Learned estimates of DFT results for materials that may not exist (not calculations).

When the LiYF<sub>4</sub>(112) (scheelite type)/Cd(0001) interface is calculated with ML-r2SCAN+rVV10 with HSE06 band edges, the Schottky barrier height for electrons is 3.64 eV. We ran ML-r2SCAN+rVV10 with HSE06 band edges on W(110) on NaF(110) (rock salt structure) and found that its Schottky barrier height for electrons is 2.53 eV.